Estimates, from a fitted model

# ML-estimated direct gap [eV]; ML-estimated modulus of rigidity [GPa]; ML-estimated melting point [K]; ML-estimated energy of formation [eV/atom]
C3H18N2.8O0.2Bi2I9 | 2.23, 6.0, 538, -0.31
Sn$_{0.6}$In$_{0.4}$S | 1.48, 20.0, 968, -0.57
Si$_{0.94}$Ga$_{0.06}$ (Fd$\bar{3}$m) | 1.46, 55, 1341, -0.01
Fe$_{0.3}$Sb$_{1.7}$O$_{4}$ | 2.60, 61, 1346, -1.53
Li$_{6}$Te$_{4}$W$_{3}$O$_{20}$ | 4.27, 27.7, 1014, -1.91
PdPt$_{2}$SeS$_{4}$ | 0.95, 31.4, 1115, -0.37
Sb$_{2}$BeSe$_{4}$ | 1.51, 12.6, 864, -0.43
K$_{2}$NiSi$_{2}$ | 0.98, 14.2, 1010, -0.21
SrMg$_{4}$Cu$_{3}$O$_{12}$ | 1.47, 68, 1377, -1.74
K$_{2}$PdSi$_{2}$ | 1.52, 14.1, 1038, -0.28
Ge$_{0.49}$Sn$_{0.51}$O | 2.60, 31.4, 1083, -1.46
GaP$_{0.98}$Sb$_{0.02}$ | 2.31, 54, 1611, -0.50
Co$_{4}$SiC$_{4}$ | 0.67, 100, 1502, 0.03
Mo$_{0.92}$S$_{0.08}$O$_{2}$ | 1.43, 74, 1538, -1.96
Ge$_{0.95}$Al$_{0.05}$ (Fd$\bar{3}$m) | 0.72, 39.3, 888, 0.00
SrWS$_{4}$ | 2.35, 14.6, 1293, -1.14
GdOI | 4.03, 23.6, 1767, -2.96
Al$_{3}$Eu$_{2}$Nd$_{3}$CuO$_{13}$ | 2.24, 80, 2016, -3.38
LiCr$_{2}$P$_{3}$O$_{11}$ | 3.74, 59, 1505, -2.51
Cd3Se2Cl2 | 3.20, 13.5, 1012, -0.94
K$_{2}$LiI$_{3}$ (Pnma) | 5.34, 6.9, 761, -1.60
GaAs$_{3}$O$_{9}$ | 5.01, 32.4, 1050, -1.55
Al0.79Ga1.21O3 | 6.32, 105, 1977, -2.75
In4SnS7 | 2.50, 21.2, 1145, -0.67
TlAsO2 | 3.10, 13.1, 763, -1.16
Rb5Ga3S7 | 4.01, 10.8, 1127, -1.31
Na3VO4 | 4.92, 24.0, 1215, -2.31
In$_{4}$As$_{3}$P | 0.82, 30.2, 1182, -0.31
AgCuZrSe$_{3}$ | 0.97, 20.8, 1194, -0.84
CdIrSe$_{3}$ | 1.03, 29.1, 1291, -0.46
Cs$_{2}$AgBiBr$_{5.5}$I$_{0.5}$ | 2.50, 8.8, 817, -1.23
Cd$_{11}$V$_{6}$O$_{26}$ | 3.75, 33.2, 1373, -1.92